These calculated values have been blurred a little, so none is exact

formula, case, functional, remark, result
2H-aluminum nitride, Sc-vacancy pair (Sc_Al–V_Al), approximate HSE, Sc_Al–v_Al can rearrange into a lower defect; v_Al can rearrange into a lower defect, association energy (isolated defects minus complex) for Sc_Al^0 + V_Al^2- -> (Sc_Al–V_Al)^2- -0.04 eV
diamond cubic silicon, N-Sn pair (N_Si–Sn_Si), approximate HSE, -, association energy (isolated defects minus complex) for EF at the VBM 0.6 eV